Machine-learning estimates, not calculations

compound & system & theory & migration barrier [eV] \\
\hline
polar orthorhombic hafnium oxide & interstitial Cd (Cd(i)) diffusion, charge state +1 & estimated DFT-r2SCAN & 1.54 \\